Estimates for ideal, clean interfaces

1. Ti2GaC(10-10) (P63/mmc) on top of Be(0001) (P63/mmc): ML-estimated r2SCAN+rVV10 work of separation 1.9 J/m²